ML-r2SCAN+U gives Cs3CoO3 [P-1] a longitudinal sound velocity of 2.87 km/s.
ML-DFT-r2SCAN gives SrLa2Au4 [I4/mmm] a longitudinal sound velocity of 3.02 km/s.
ML-r2SCAN+rVV10 gives Mg2SnGeAs4 [I-4] a longitudinal sound velocity of 4.65 km/s.
ML-DFT-r2SCAN predicts that ScAl2CuRu6 [P63/mmc] has a longitudinal sound velocity of 5.85 km/s.
ML-DFT-r2SCAN gives Hf2Tl3GaPd7 [P4/mbm] a longitudinal sound velocity of 3.55 km/s.
ML-DFT-r2SCAN gives MgTiCu4Al2 [I41/amd] a longitudinal sound velocity of 5.96 km/s.
ML-DFT-r2SCAN gives CaRu6P4 [P-6m2] a longitudinal sound velocity of 6.75 km/s.
ML-DFT-r2SCAN gives Sr2PdIn8 [P4/mmm] a longitudinal sound velocity of 3.44 km/s.
ML-DFT-r2SCAN gives Cu6Fe2ScS8 [P-4m2] a longitudinal sound velocity of 4.98 km/s.
ML-DFT-r2SCAN gives Ca4Si7Ge2Mo3Pt8 [Cm] a longitudinal sound velocity of 4.98 km/s.
ML-r2SCAN+U gives NiSeO2 [P1] a longitudinal sound velocity of 3.99 km/s.
ML-DFT-r2SCAN predicts that Y3Sc3S6N2 [P-1] has a longitudinal sound velocity of 6.17 km/s.
ML-DFT-r2SCAN predicts that BaCa2La3Se6 [P3m1] has a longitudinal sound velocity of 4.34 km/s.
ML-DFT-r2SCAN gives Nd3(BO3)S3 [P-1] a longitudinal sound velocity of 5.36 km/s.
ML-DFT-r2SCAN gives VInNbS3 [Immm] a longitudinal sound velocity of 4.44 km/s.
ML-DFT-r2SCAN gives YFeB [P-6m2] a longitudinal sound velocity of 5.56 km/s.